Estimates for ideal, clean interfaces

| Formula | Method | Remark | W<sub>sep</sub> [J m-2] |
|---|---|---|---|
| P-31m Ta2N(10-10) on P-3m1 SrMg2Bi2(0001) | ML-predicted r2SCAN+rVV10 | this method failed a lab check: work of separation | 1.95 |
| Ge (111) (Fd-3m)/Mg<sub>2</sub>Sn (111) (Fm-3m) | ML-predicted r2SCAN+rVV10 | - | 1.22 |